Estimates for ideal, clean interfaces

With ML-estimated r2SCAN+rVV10, we obtain for Sb(0001) on top of MoO2(−101) (tugarinovite type) (remark: this method has passed no lab check, and failed one on pairs that react) a work of separation of 0.33 J/m2.
With ML-estimated r2SCAN+rVV10, we obtain for I41/amd Mo2N(001) on Pm-3m NdZn(100) a work of separation of 2.94 J/m2.